Estimates from a network trained on simulations:

| compound | symmetry | theory | birefringence in the long-wavelength limit |
|---|---|---|---|
| Ca5Mo2P7 | P-1 | ML-r2SCAN shifted to the HSE06 gap | 0.43 |